Output of a DFT surrogate:

1. single-layer arsenene contacted by HfN(100): ML-r2SCAN+rVV10 unrelaxed work of separation 1.71 J/m²
2. Ba35BeF9Sb21 [#2]: ML-r2SCAN+rVV10 (remark: without LO-TO splitting) highest zone-center phonon frequency 299 cm⁻¹
3. Zr7Ta4Nb21N32 (zirconium tantalum niobium nitride) [#160], (01-18) surface: an ML model of the study of adsorption in HSE06 (starting from r2SCAN's structures) adsorption energy of O by HSE06 -1.71 eV
4. GeS10Sc6 [#119]: ML-rev-vdW-DF2 estimated band gap 0.55 eV
5. La2Hf2O7 [Fd-3m]: ML-DFT (r2SCAN) bulk modulus 173 GPa
6. SrPb2Cl6 (strontium lead chloride) [#136]: ML-r2SCAN+rVV10 mean electron effective mass 0.84 electron masses
7. CaLa4Te5 (calcium lanthanum telluride) [#139], (310) surface: ML-r2SCAN+rVV10 work function 2.82 eV
8. AlSiTe3 [R-3]: ML-r2SCAN+rVV10 estimated band gap 1.59 eV
9. melt-quenched amorphous Si0.73Sr0.27O0.92N0.54: ML-DFT (r2SCAN) (remark: a learned potential made the glass) estimated gap with tail states 3.33 eV
10. Ti3WO6(NbO4)2 [P1]: ML-DFT (r2SCAN) bulk modulus 158 GPa
11. melt-quenched amorphous Al2O3-Nb2O5-Bi2O3-B2O3 (molar ratio 48:30:13:9): ML-r2SCAN with HSE06's shift (remark: a learned potential made the glass; this method failed a lab check) estimated Tauc gap 4.23 eV
12. GaAs/In0.5625Ga0.4375P on InP(001): ML-HSE06 with spin–orbit coupling (remark: this method failed a lab check) electron barrier from the first layer into the second 0.25 eV
13. melt-quenched amorphous Se53Te28S10Sb9: an ML model of a learned potential density 4.77 g/cm³
14. Nd2O6Sr3 [#167], (11-20) surface, from the bulk band edges: ML-DFT (r2SCAN) (remark: 4f levels left out) ionization potential 3.87 eV
15. hexagonal Ti(10-10)/trigonal SiO2(10-10) Schottky contact: ML-r2SCAN+rVV10 with HSE06 band edges (remark: this method failed a lab check) electron barrier 2.54 eV
16. Ca3PbS4 (calcium lead sulfide) [#217], S-site Br (Br_S): an ML model of the study of a defect (r2SCAN, against HSE06's band edges, with one trapped carrier's self-interaction removed) (remark: further charges may be stable) defect's formation energy in mid-gap, under the growth that favours it 0.25 eV
17. CuAu(101) on MgF2(110) (rutile structure): ML-r2SCAN+rVV10 (remark: this method failed a lab check) work of separation 0.53 J/m²
18. aluminium antimonide [#186], Sb vacancy defect (Vac_Sb), Δμ at the growth limit of lowest defect ΔH_f: ML-r2SCAN+rVV10 with HSE06 band edges (remark: further charges may be stable) formation energy with Fermi level in mid gap 3.15 eV
19. Cr(110)/Na2O(110) (antifluorite type) interface: ML-r2SCAN+rVV10 with HSE06 band edges electron barrier 0.09 eV
20. CaLaCrTiO6 [Pc]: ML-r2SCAN+U and HSE06 static dielectric constant 28.8
21. P4/nmm NdSF(001) on Fd-3m Si(111), fit 2: ML-r2SCAN+rVV10 with HSE06 band edges (remark: 4f levels left out) valence offset (film less substrate) -1.88 eV
22. melt-quenched amorphous SiO2-Y2O3-P2O5 (molar ratio 87:7.9:5.1): ML-r2SCAN+rVV10 (remark: a learned potential made the glass) Young's modulus 66 GPa
23. amorphous Al9Se62Zr29: ML-r2SCAN+rVV10 (remark: a learned potential made the glass) formation energy -1.24 eV/atom
24. tetragonal BiOI(001)/cubic La2Hf2O7(110) interface: ML-r2SCAN+rVV10 with HSE06 band edges valence offset (film less substrate) -0.37 eV
25. orthorhombic Sc2Te3(001)/TiO2(100) [P4_2/mnm] interface: ML-r2SCAN+rVV10 with HSE06 band edges valence offset (film less substrate) 3.26 eV
26. InS2 (indium sulfide) [#1]: ML-r2SCAN and r2SCAN+rVV10 static dielectric constant 12.6
27. Hg0.5Zn0.5S0.0625Se0.4375Te0.5/Al0.875Ga0.125As0.9375P0.0625 heterojunction, strained to GaAs (110): ML-HSE06 with spin–orbit coupling (remark: this method failed a lab check) hole barrier from the first layer into the second 0.72 eV
28. VHf6N3 [P21/m], (10-1) surface: ML-DFT (r2SCAN) surface energy 2.09 J/m²
29. monolayer WSi2N4 on Ag(110): ML-r2SCAN+rVV10 with HSE06 band edges (remark: this method failed a lab check) electron barrier 0.50 eV
30. As3CTe3Y8 [#166]: ML-DFT (r2SCAN) resistivity at 300 K 59 μΩ cm
31. Zr6Rh7Ag16 [Fm-3m], (311) surface: ML-DFT (r2SCAN) surface energy 1.42 J/m²
32. Tl2ZnTe2 (thallium zinc telluride) [#15]: ML-r2SCAN and r2SCAN+rVV10 static dielectric constant 30.4